Machine-learning estimates, not calculations

1. Sb(0001) (R-3m)/Ir4Si5(10-1) (P21/m): ML-estimated r2SCAN+rVV10 work of separation W_sep 1.04 J/m2